Compound	Symmetry	Functional	Result
Sn1 U1 Zn1	P-43m, no. 215	ML-DFT-r2SCAN	reflectance (λ = 633 nm) 52 %
In7 La24 O48 Sb1	Cm, no. 8	ML-DFT-r2SCAN	infrared intensity sum 30364 km/mol
Ag1 Ge1 Hg1 Li1 S4	Pc, no. 7	ML-DFT-r2SCAN	crystal density 4.8 g/cm3
Sc4Sn2GePb	R3m	ML-DFT-r2SCAN	lowest volume plasmon energy E_p 14 eV
Al1 Bi1 Cd1 Te1	R3m, no. 160	ML-r2SCAN+rVV10	universal elastic anisotropy (A_U) 0.7
Ba2Sr4VAs3O16	P-1	ML-DFT-r2SCAN	Young's modulus (Y) 83 GPa
PtCaN	C2/m	ML-DFT-r2SCAN	interband imaginary permittivity ε″ at 0.5 eV 18
Ca5 Co1 Mo2 N11 Sr4	Pmmn, no. 59	ML-DFT-r2SCAN	atomic volume 16 Å³ per atom